A fitted model's guesses for materials that may not exist:

According to ML-r2SCAN meta-GGA, the Ge4Rh2W(011) surface (Immm, No. 71) has a scalar surface stress ½ Tr f (positive if tensile) of 0.87 N/m. According to ML-r2SCAN meta-GGA, the CaCoIrTa(100) surface (F-43m, No. 216) has a scalar surface stress ½ Tr f (positive if tensile) of 1.98 N/m. According to ML-r2SCAN meta-GGA, the (112) surface of LaPdZn4 (Cmcm) has a scalar surface stress ½ Tr f (positive if tensile) of 0.75 N/m. According to ML-r2SCAN meta-GGA, the (110) surface of RhZr3 (Pm-3m) has a scalar surface stress ½ Tr f (positive if tensile) of 1.74 N/m. According to ML-r2SCAN meta-GGA, the Al6As5Cu3Se9(001) surface (P-1, No. 2) has a scalar surface stress ½ Tr f (positive if tensile) of 0.30 N/m. According to ML-r2SCAN+U, the MgNi2O4(110) surface (I41/a, No. 88) has a scalar surface stress ½ Tr f (positive if tensile) of 1.87 N/m. According to ML-r2SCAN meta-GGA, the GeSc3(010) surface (Cmcm, No. 63) has a scalar surface stress ½ Tr f (positive if tensile) of 0.73 N/m. According to ML-r2SCAN meta-GGA, the CuHHf3(110) surface (Cmmm, No. 65) has a scalar surface stress ½ Tr f (positive if tensile) of 1.52 N/m.